Crystal	Space group	Functional	Remark	Result
amorphous Ta75Ni15Pb10 oxide	-	ML-r2SCAN	a learned potential made the glass	ε(0) 19.0
amorphous Co49B28Si23	-	ML-r2SCAN	a learned potential made the glass; the modulus is about 15% above a fully relaxed glass's	modulus of elasticity 209 GPa
Bi₂Se₃(0001) on top of AgAlS₂(110)	-	ML-r2SCAN+rVV10	this method failed a lab check	work per unit area to separate the interface into two free surfaces 0.23 J m⁻²
a-Ca-Zr-Al (12 at.% Zr and 9 at.% Al, balance Ca)	-	ML-r2SCAN	a learned potential made the glass	E_form 0.08 eV per atom
Ni5 P2 Sr1	No. 166	ML-r2SCAN	-	formation energy from the elements -0.57 eV per atom
In₀.₅₆₂₅Al₀.₀₆₂₅Ga₀.₃₇₅As/GaSb heterostructure on AlAs₀.₂₅Sb₀.₇₅(001)	-	ML-HSE06 with spin–orbit coupling	this method failed a lab check	ΔEc (GaSb relative to In₀.₅₆₂₅Al₀.₀₆₂₅Ga₀.₃₇₅As) 0.83 eV
melt-quenched amorphous silicon sodium boron oxide (Si₀.₄Na₀.₄B₀.₂O₁.₃)	-	ML-r2SCAN+rVV10	a learned potential made the glass	ρ 2.29 g cm⁻³
Cu2 Ge2 Li1 Y1(101̄0) surface	No. 164	ML-RPBE	-	RPBE adsorption energy of H -0.30 eV
melt-quenched amorphous SiAlON (21 at.% Si, 17.9 at.% Al, 45.2 at.% O and 15.9 at.% N)	-	an ML model of a learned potential	-	ρ 2.72 g cm⁻³
K1 Mn1 P1	No. 194	ML-r2SCAN+rVV10	-	formation energy from the elements -0.61 eV per atom
Be1 Na2 O2(001) surface	No. 14	ML-r2SCAN	-	surface energy 0.64 J m⁻²
Bi1 Se3 Ta1	No. 62	ML-HSE06	-	predicted VBM–CBM gap 0.03 eV
β-Al0.25In0.25Ga1.5O3/β-Al1.5In0.5O3 on β-AlGaO3(−201)	-	an ML model of a dielectric-dependent hybrid with spin–orbit coupling	this method failed a lab check	ΔEv (β-Al₀.₂₅In₀.₂₅Ga₁.₅O₃ relative to β-Al₁.₅In₀.₅O₃) 0.16 eV
Al3 N1(100) surface	No. 44	an ML model of the study of adsorption in HSE06 (starting from r2SCAN's structures)	-	adsorption energy E_ads of S at the HSE06 level -1.89 eV
amorphous Ge13Se67S20	-	ML-r2SCAN	a learned potential made the glass	ε(0) 6.97
In10 N15 Ti12 Zn8	No. 2	ML-r2SCAN+rVV10	-	predicted VBM–CBM gap 0.00 eV